Output of a DFT surrogate for possibly hypothetical materials (not calculations)

When orthorhombic SrFe₄Re₂N₉ (Amm2) is calculated with ML-r2SCAN, the formation energy per atom is -0.2 eV atom⁻¹. We ran ML-r2SCAN on the (101̄1) facet of trigonal NaBiF₄ (P3̄m1) and found that its ionisation energy is 7.5 eV. We ran ML-r2SCAN on crystalline NbPd on amorphous ZrO2 (remark: a learned potential made the glass; this method failed a lab check) and found that its Φm,eff is 3.9 eV. We ran ML-LDA on tetragonal Li₆Hg₃Tl (I4/m) and found that its predicted band-gap energy is 0.0 eV.